Task: estimate the ML-r²SCAN result for amorphous 81HfO2-10.7La2O3-8.3Na2O (mol%) (remark: a learned potential made the glass).
Answer: DC dielectric constant 18.8

Task: estimate the ML-r²SCAN result for amorphous 77.3TeO2-22.7Bi2O3 (mol%) (remark: a learned potential made the glass).
Answer: DC dielectric constant 24.8

Q: What does ML-r²SCAN give for amorphous 37.9La2O3-34.5Al2O3-27.6TiO2 (mol%) (remark: a learned potential made the glass)?
A: The DC dielectric constant is 17.9.

Q: What does ML-r²SCAN give for a-Al0.5Si0.29Sc0.21O1.344N0.201 (remark: a learned potential made the glass)?
A: The DC dielectric constant is 9.5.

Task: estimate the ML-r²SCAN result for amorphous Si64Ca20Zr16 oxide (remark: a learned potential made the glass).
Answer: DC dielectric constant 7.6

Task: estimate the ML-r²SCAN result for amorphous 87ZnO-11.3Al2O3-1.7In2O3 (mol%) (remark: a learned potential made the glass).
Answer: DC dielectric constant 11.3

Q: What does ML-r²SCAN give for a-Al0.8Si0.15B0.05O0.755N0.547 (remark: a learned potential made the glass)?
A: The DC dielectric constant is 8.8.

Task: estimate the ML-r²SCAN result for amorphous 91P2O5-9Al2O3 (mol%) (remark: a learned potential made the glass).
Answer: DC dielectric constant 4.89

Task: estimate the ML-r²SCAN result for amorphous 69ZnO-23SnO2-8SiO2 (mol%) (remark: a learned potential made the glass).
Answer: DC dielectric constant 13.0

Q: What does ML-r²SCAN give for amorphous Si6Se68Te26 (remark: a learned potential made the glass)?
A: The DC dielectric constant is 14.7.

Q: What does ML-r²SCAN give for amorphous 92.8GeO2-3.1In2O3-4.1SrO (mol%) (remark: a learned potential made the glass)?
A: The DC dielectric constant is 6.89.

Q: What does ML-r²SCAN give for a-Si0.65Al0.35O1.35N0.317 (remark: a learned potential made the glass)?
A: The DC dielectric constant is 6.04.